Approximate values from a learned model for materials that may not exist.

When Cu2FePO6 in P1 (at 300 K) is calculated with ML-r²SCAN+U, the median speed (heat carriers) is 3.20 km/s. We ran ML-r²SCAN on Cs₂RuBr₆ in P3̄m1 (absolute temperature 300 K) and found that its median speed (heat carriers) is 1.26 km/s. We ran ML-r²SCAN+rVV10 on HgGa₄As₄Te in R3m (absolute temperature 300 K) and found that its median speed (heat carriers) is 1.87 km/s. We ran ML-r²SCAN+rVV10 on Ca₄SiTe₂ in I4̄2d (absolute temperature 300 K) and found that its median speed (heat carriers) is 2.26 km/s. When Ba₂LuTiS₅ in Cmc2₁ (absolute temperature 300 K) is calculated with ML-r²SCAN+rVV10, the median speed (heat carriers) is 2.10 km/s. When PS in F23 (at 300 K) is calculated with ML-r²SCAN+rVV10, the median speed (heat carriers) is 1.63 km/s. We ran ML-r²SCAN on Ba₂GeO₄ (barium orthogermanate) in I4/mmm (absolute temperature 300 K) and found that its median speed (heat carriers) is 2.87 km/s. We ran ML-r²SCAN+rVV10 on Ba₃AlPS₇ in Pnma (absolute temperature 300 K) and found that its median speed (heat carriers) is 2.01 km/s. We ran ML-r²SCAN on Sr5Fe2O8 in I4/mmm (at 300 K) and found that its median speed (heat carriers) is 3.10 km/s. When HgIn₄P₄S in R3m (absolute temperature 300 K) is calculated with ML-r²SCAN+rVV10, the median speed (heat carriers) is 1.84 km/s. When Cr2SnI2 in P-3m1 (at 300 K) is calculated with ML-r²SCAN+rVV10, the median speed (heat carriers) is 1.50 km/s. When Bi₄Te₃O₃ in Cm (absolute temperature 300 K) is calculated with ML-r²SCAN+rVV10, the median speed (heat carriers) is 1.37 km/s. When BaLaAgTe₂Se in Cmcm (absolute temperature 300 K) is calculated with ML-r²SCAN+rVV10, the median speed (heat carriers) is 1.63 km/s. We ran ML-r²SCAN+rVV10 on La₃AgSnSe₇ in P6₃ (absolute temperature 300 K) and found that its median speed (heat carriers) is 1.85 km/s. When BaY₂Te₄ in Cmcm (absolute temperature 300 K) is calculated with ML-r²SCAN+rVV10, the median speed (heat carriers) is 1.57 km/s. When HgMgTe2 in Pna21 (at 300 K) is calculated with ML-r²SCAN, the median speed (heat carriers) is 1.30 km/s.